Machine-learning estimates, not calculations

{"compound": "film of Ta(110) (Im-3m) on RbLaSe2(10-14) (R-3m)", "method": "ML-predicted r2SCAN+rVV10", "remark": "this method failed a lab check: work of separation", "work of separation [J/m^2]": 1.23}
{"compound": "film of SrCl2(111) (Fm-3m) on PbF2(111) (Fm-3m)", "method": "ML-predicted r2SCAN+rVV10", "work of separation [J/m^2]": 0.52}
{"compound": "P63/mmc Ru(0001) on Pnma SrY2O4(100)", "method": "ML-predicted r2SCAN+rVV10", "remark": "this method failed a lab check: work of separation", "work of separation [J/m^2]": 0.93}
{"compound": "film of SrSn(111) (Cmcm) on ZrS2(0001) (P-3m1)", "method": "ML-predicted r2SCAN+rVV10", "remark": "this method failed a lab check: work of separation", "work of separation [J/m^2]": 0.98}
{"compound": "film of BiSe2(10-1) (C2/m) on Rb2PtS2(011) (Immm)", "method": "ML-predicted r2SCAN+rVV10", "work of separation [J/m^2]": 0.61}
{"compound": "Fm-3m CaO(100) on P4/nmm LaOF(001)", "method": "ML-predicted r2SCAN+rVV10", "work of separation [J/m^2]": 0.63}
{"compound": "film of Ti(10-10) (P63/mmc) on Pd2Si(11-21) (P-62m)", "method": "ML-predicted r2SCAN+rVV10", "work of separation [J/m^2]": 4.22}
{"compound": "I4/mcm Ni2B(101) on Immm Nb3B4(001)", "method": "ML-predicted r2SCAN+rVV10", "work of separation [J/m^2]": 5.06}
{"compound": "film of MgBe2N2(0001) (P-3m1) on CdP2(110) (Pna21)", "method": "ML-predicted r2SCAN+rVV10", "work of separation [J/m^2]": 0.55}
{"compound": "film of Ra(110) (Im-3m) on InGaAs2(100) (P-4m2) [zincblende (110)]", "method": "ML-predicted r2SCAN+rVV10", "remark": "this method failed a lab check: work of separation", "work of separation [J/m^2]": 1.16}
{"compound": "film of Pb(100) (Fm-3m) on Ta3B2(111) (P4/mbm)", "method": "ML-predicted r2SCAN+rVV10", "work of separation [J/m^2]": 2.27}
{"compound": "film of K2S(111) (Fm-3m) on MgTiO3(0001) (R-3)", "method": "ML-predicted r2SCAN+rVV10", "work of separation [J/m^2]": 1.36}
{"compound": "film of Cu(100) (Fm-3m) on Cs2O(0001) (R-3m)", "method": "ML-predicted r2SCAN+rVV10", "remark": "this method failed a lab check: work of separation", "work of separation [J/m^2]": 0.56}
{"compound": "film of MoTe2(001) (P21/m) on BaGeF6(11-20) (R-3m)", "method": "ML-predicted r2SCAN+rVV10", "remark": "this method failed a lab check: work of separation", "work of separation [J/m^2]": 0.18}
{"compound": "film of Ta(110) (Im-3m) on Ca3SiO(110) (Pnma)", "method": "ML-predicted r2SCAN+rVV10", "remark": "this method failed a lab check: work of separation", "work of separation [J/m^2]": 1.73}
{"compound": "film of Zr5Si3(10-10) (P63/mcm) on LiBr(110) (Fm-3m)", "method": "ML-predicted r2SCAN+rVV10", "remark": "this method failed a lab check: work of separation", "work of separation [J/m^2]": 0.87}